orthorhombic MgSrO₂ in Pna2₁, (0 1 0) face by ML-r2SCAN+rVV10 => specific surface energy 1.12 J m⁻²
R-3c LaAlO3(10-14) on P-3m1 Ta2C(0001), fit 3 by ML-r2SCAN+rVV10 (remark: this method failed a lab check) => work per unit area to separate the interface into two free surfaces 2.45 J m⁻²
P63/mmc InGaO3(11-20) on P-4m2 AlGaAs2(100) [zincblende (110)] by ML-r2SCAN+rVV10 with HSE06 band edges => ΔE_v (film relative to the substrate) -2.89 eV
Nb3Au on amorphous Al2O3 with 4.5 O/nm² between them by ML-r²SCAN (remark: a learned potential made the glass) => W_sep (unrelaxed) 2.34 J m⁻²
amorphous Sr53La22Nb17Al8 oxide by ML-r2SCAN with HSE06's shift (remark: a learned potential made the glass; this method failed a lab check) => predicted E_Tauc 4.59 eV
IrRh3Al2 in R3m by ML-r²SCAN => Drude plasma energy ħΩ_p 5.36 eV
glassy ZrBZnOx (Zr:B:Zn = 58:25:17) by ML-r2SCAN+rVV10 (remark: a learned potential made the glass) => mass density 4.87 g/cm3
junction between LaAl₀.₂₅Sc₀.₇₅O₃ and Sr₀.₅Pb₀.₅TiO₃ (substrate: SrHfO₃(001)) by an ML model of a dielectric-dependent hybrid+SOC (remark: this method failed a lab check) => ΔE_c (second layer relative to the first layer) -2.71 eV
monoclinic ordered Na₀.₂Li₀.₈Cl in C2/m by ML-HSE => high-frequency dielectric constant ε_∞ 2.68
MgFe2O4 in P21/m, at 300 K by ML-r2SCAN+U => lattice contribution to thermal conductivity in the isotopically pure limit 4.5 W m-1 K-1
P213 RhSi(110) on Fd-3m Ge(100), fit 3 by ML-r2SCAN+rVV10 with HSE06 band edges (remark: this method failed a lab check) => E_c − E_F at the interface 0.72 eV
rhombohedral Sn₄Rh₂PdAu in R-3m by ML-r²SCAN => modulus of rigidity (G) 31.0 GPa
Sn₄As₃/F-terminated diamond(111) stack by ML-r2SCAN with HSE06 band edges (remark: this method failed a lab check) => E_c − E_F at the interface 0.89 eV
triclinic CsInSb₃As in P1 by ML-r2SCAN+rVV10 => electron effective mass m* 0.35 m₀
monoclinic Y₂MnTe₄ in C2/m, (4 0 -1) face by ML-r2SCAN+rVV10 => specific surface energy 0.49 J m⁻²
glassy Ge–Si–Se–S (17 at.% Ge, 19 at.% Si, 45 at.% Se and 19 at.% S) by ML-r2SCAN+D3 (remark: a learned potential made the glass) => predicted electronic band gap ignoring tail states 2.13 eV